Estimated by a model fitted to DFT

{"compound": "monoclinic XeF4 (10-2) covered by rhombohedral CuAlO2 (01-12)", "method": "ML-predicted r²SCAN+rVV10", "ideal work of separation (W_sep) [J/m2]": 1.47}
{"compound": "monoclinic Co2Al9 (101) covered by orthorhombic PtSi (100)", "method": "ML-predicted r²SCAN+rVV10", "ideal work of separation (W_sep) [J/m2]": 3.38}
{"compound": "orthorhombic Ca2SiO4 (100) covered by hexagonal LaCu2 (10-11)", "method": "ML-predicted r²SCAN+rVV10", "remark": "this method failed a lab check: work of separation", "ideal work of separation (W_sep) [J/m2]": 1.13}
{"compound": "tetragonal VNi3 (001) covered by cubic ZrIr3 (110)", "method": "ML-predicted r²SCAN+rVV10", "ideal work of separation (W_sep) [J/m2]": 5.54}
{"compound": "tetragonal AgGaSe2 (101) covered by tetragonal Nb5Te4 (100)", "method": "ML-predicted r²SCAN+rVV10", "remark": "this method failed a lab check: work of separation", "ideal work of separation (W_sep) [J/m2]": 0.29}
{"compound": "bcc Na (110) covered by rhombohedral Bi (01-12)", "method": "ML-predicted r²SCAN+rVV10", "ideal work of separation (W_sep) [J/m2]": 0.99}
{"compound": "tetragonal LuVO4 (100) covered by rutile IrO2 (100)", "method": "ML-predicted r²SCAN+rVV10", "remark": "this method failed a lab check: work of separation", "ideal work of separation (W_sep) [J/m2]": 1.01}
{"compound": "delafossite CuCrO2 (1-102) covered by C15 YNi2 (110)", "method": "ML-predicted r²SCAN+rVV10", "remark": "this method failed a lab check: work of separation", "ideal work of separation (W_sep) [J/m2]": 2.17}
{"compound": "hexagonal AlN (11-20) covered by orthorhombic SrCO3 (101)", "method": "ML-predicted r²SCAN+rVV10", "ideal work of separation (W_sep) [J/m2]": 1.12}
{"compound": "C2/c LuNbO4(110) on I4/mmm Na2HgO2(001)", "method": "ML-predicted r²SCAN+rVV10", "ideal work of separation (W_sep) [J/m2]": 0.9}
{"compound": "V (110) in contact with TiO2-terminated cubic perovskite-structured BaTiO3 (001)", "method": "ML-predicted r²SCAN+rVV10", "remark": "this method failed a lab check: a work of adhesion's change between two substrates", "separation work [J/m2]": 3.42}
{"compound": "CsCl-type NdCd (111) covered by hexagonal NbSi2 (10-11)", "method": "ML-predicted r²SCAN+rVV10", "ideal work of separation (W_sep) [J/m2]": 2.69}